Estimates, from a fitted model

For each compound: ML-estimated melting point [K]; ML-estimated bulk modulus [GPa]
FePtB: 1400 230
OSc: 2700 173
K3Sc2Cl9: 910 19.3
EuBr2 (europium(II) bromide): 1000 28.8
PH3 (P63): 200 4.65
As6Cd2Si2Sn3: 940 57
Rb3CuBr5: 740 13.6
VBr3O (Pnma, #62): 390 10.7